Machine-learning estimates, not calculations

a film of Fm$\bar{3}$m InTe(111) on Fm$\bar{3}$m VH$_2$(110) was studied in surrogate r2SCAN+rVV10, where its interfacial work of separation equals 1.08 J/m2. Within surrogate r2SCAN+rVV10, a film of R$\bar{3}$c LaCuO$_3$(01$\bar{1}$2) on Cm AlGa$_3$N$_4$(010) [wurtzite (11-20)] (remark: this method failed a lab check: work of separation) is found to have an interfacial work of separation of 3.05 J/m2. Within surrogate r2SCAN+rVV10, a film of Im$\bar{3}$m V(100) on Pnnm PtO$_2$(010) (remark: this method failed a lab check: work of separation) is found to have an interfacial work of separation of 7.12 J/m2. the Zn(0001)/baddeleyite-type HfO$_2$(001) interface was studied in surrogate r2SCAN+rVV10 (remark: this method failed a lab check: a work of adhesion's change between two substrates), where its interfacial work of separation equals 0.76 J/m2. R-3m Bi4Se3(0001) on P63/mmc TaS2(0001) was studied in surrogate r2SCAN+rVV10, where its interfacial work of separation equals 0.48 J/m2. P-3m1 MgO2H2(0001) on R-3 ScCl3(0001) was studied in surrogate r2SCAN+rVV10, where its interfacial work of separation equals 0.2 J/m2. Within surrogate r2SCAN+rVV10, a film of P6/mmm LaGa$_2$(10$\bar{1}$2) on Fm$\bar{3}$m PbS(100) (remark: this method failed a lab check: work of separation) is found to have an interfacial work of separation of 1.55 J/m2. a film of P6$_3$/mmc PdTe(10$\bar{1}$0) on Fm$\bar{3}$m HfN(100) was studied in surrogate r2SCAN+rVV10, where its interfacial work of separation equals 1.49 J/m2.